Estimated by a model fitted to DFT

| Crystal | Functional | Remark | Work of interfacial separation [J/m²] |
|---|---|---|---|
| PdSi(101)/ZnSe(111)A stack | ML-estimated r2SCAN+rVV10 | this method failed a lab check: work of separation | 0.85 |
| Y₂C₃(100)/Cs₂Se₃(010) stack | ML-estimated r2SCAN+rVV10 | this method failed a lab check: work of separation | 1.42 |